Rough figures, taken from calculations and perturbed at random

β-Ga2O3, H at an interstitial site as a nearest neighbour of F at a site normally held by O; approximate HSE06; position of the +2/0 level above the VBM: 3.8 eV
silicon, P on Si's site next to interstitial Ni; approximate HSE06; binding energy of the neutral pair: -0.03 eV
MgO (Fm-3m), iron migration by the interstitial mechanism, rock-salt, charge +2, unpaired electrons: 4; approximate r2SCAN; long-range migration barrier (in all three dimensions): 0.46 eV
w-AlN, 1NN complex of a vacancy left by a missing N atom with one Be atom in place of a host Al atom; approximate HSE06 (remark: at or just beyond a band edge in HSE06); -1/-2 level relative to the VBM: 5.85 eV
monoclinic ZrO2, complex of the Ca_Zr substitutional defect and a single Ga atom replacing Zr at nearest-neighbour separation; approximate HSE06; energy gain upon Ca_Zr(-2) + Ga_Zr(-1) → Ca_Zr–Ga_Zr(-3): -0.05 eV
InGaZnO4 (P2/m), V_Ga defect directly beside the Sn_Ga substitutional defect, an ordered alloy; approximate HSE06 (remark: the host may rearrange around Sn_Ga–v_Ga(+1); the host may rearrange around v_Ga(0); v_Ga can rearrange into a lower defect); binding energy (positive if they attract) (Fermi level at the valence band's top): 0.3 eV
wurtzite ZnO (P63mc), Na occupying one Zn site as a nearest neighbour of Cu substituting for Zn; approximate HSE06; transition level above valence band (0/-1): 0.68 eV
2H-WS2 (P63/mmc), Nb-on-W substitution next to substitutional C on the S site; approximate HSE06; binding energy, neutral complex from neutral partners: -0.39 eV
ZrSiO4 (I41/amd), C interstitial carrying total charge +4, zircon-type; approximate HSE06; diffusion barrier (along [0 0 1]): 2.26 eV
HfZrO4 (Pc), nearest-neighbor pair of an Y atom occupying a Hf site and Ti substituting for Hf, an ordered alloy; approximate HSE06; complex binding energy, Ti_Hf(-2) + Y_Hf(-1) → Ti_Hf–Y_Hf(-3): -0.07 eV
zinc-blende GaAs, As in place of one Ga atom next to Te in place of one As atom; approximate HSE06 (remark: at or just beyond a band edge in HSE06); transition level above valence band (+2/+1): 0.14 eV
polar orthorhombic HfO2, F on O's site next to a vacancy of O; approximate HSE06; binding energy associated with F_O(+1) + v_O(0) → F_O–v_O(+1): -0.19 eV
anatase TiO2, complex of N in place of one O atom and an Y_Ti substitution; approximate HSE06; +1/-2 level relative to the VBM: 2.45 eV
4H-SiC, S on the C site beside P on the Si site; approximate HSE06; binding energy (Fermi level at mid-gap): -0.88 eV
hexagonal BN, 1NN complex of N substituting for B with Al at a site normally held by B; approximate HSE06; transition level for +1/0 relative to the VBM: 2.22 eV
wurtzite GaN, phosphorus atom occupying a nitrogen site beside arsenic substituting for nitrogen; approximate HSE06; binding energy (positive if they attract) (As_N(0) + P_N(0) → As_N–P_N(0)): -0.17 eV
α-quartz SiO2 (P3221), one C atom in place of a host O atom paired with F at an interstitial site at nearest-neighbour distance; approximate HSE06 (remark: C_O–F_i(-3) can rearrange into a lower defect; C_O–F_i(-3) may not be converged; C_O–F_i can rearrange into a lower defect; F_i can rearrange into a lower defect); energy gain upon C_O(-2) + F_i(-1) → C_O–F_i(-3): -0.94 eV
rutile GeO2, complex of an As atom occupying a Ge site and a vacancy on the Ge site; approximate HSE06 (remark: the host may rearrange around As_Ge–v_Ge(0); As_Ge–v_Ge can rearrange into a lower defect; the host may rearrange around v_Ge(-1); v_Ge can rearrange into a lower defect); energy released by the reaction As_Ge(+1) + v_Ge(-1) → As_Ge–v_Ge(0): 0.96 eV
α-Al2O3, Ga_Al-O_i complex; approximate HSE06 (remark: the host may rearrange around Ga_Al–O_i(+2)); +2/+1 level, VBM-referenced: 0.29 eV
YOF, diffusing Ag interstitials, q = +1, rhombohedral; approximate r2SCAN; migration enthalpy (in all three dimensions): 2.61 eV
diamond-cubic Ge (Fd-3m), nearest-neighbor pair of a H atom at an interstitial site and a H interstitial; approximate HSE06; charge-conserving binding energy for H_i(-1) + H_i(+1) → H_i–H_i(0): 1.94 eV
β-Si3N4 (P63/m), interstitial O as a nearest neighbour of the P_Si substitutional defect; approximate HSE06 (remark: the host may rearrange around P_Si–O_i(-3); the host may rearrange around O_i(-2)); binding energy (attraction positive) for P_Si(-1) + O_i(-2) → P_Si–O_i(-3): 0.29 eV
fcc Rh, Ni substituting Rh and migrating via a Rh vacancy; approximate r2SCAN; migration energy (in all three dimensions): 1.79 eV
rhombohedral LaAlO3 (R-3c), Ca-on-La substitution adjacent to F substituting for O; approximate HSE06; Fermi-level-dependent binding energy at the valence band's top: -0.38 eV
cubic diamond (C), silicon atom occupying a carbon site beside phosphorus replacing a carbon atom; approximate HSE06 (remark: the host may rearrange around P_C–Si_C(-3)); binding energy at E_F = the conduction band's bottom: -0.68 eV
fcc Cu, Mn_Cu–V_Cu pair; approximate r2SCAN; migration barrier (in all three dimensions): 0.35 eV
hexagonal La2O3, vacant O site directly beside Sr on the La sublattice; approximate HSE06; binding energy (positive if they attract) (Sr_La(-1) + v_O(0) → Sr_La–v_O(-1)): 0.16 eV
GaP (F-43m), Ge migration by the interstitial mechanism, zinc-blende, charge +2; approximate r2SCAN; long-range migration barrier (in all three dimensions): 1.24 eV
bixbyite In2O3, Au(i) in charge state +1; approximate HSE06; long-range migration barrier (in all three dimensions): 0.63 eV
2H-WSe2 (P63/mmc), complex of substitutional O on the Se sublattice and a H atom at an interstitial site; approximate HSE06; defect-pair binding energy for O_Se(0) + H_i(+1) → O_Se–H_i(+1): 0.5 eV
cubic Y2O3, 1NN complex of one F atom in place of a host O atom with Ca substituting for Y; approximate HSE06; defect-pair binding energy for Ca_Y(-1) + F_O(-1) → Ca_Y–F_O(-2): -0.65 eV
HfSiO4 (I41/amd), Si_Hf-Si_Hf pair; approximate HSE06; position of the +1/0 level above the VBM: 0.92 eV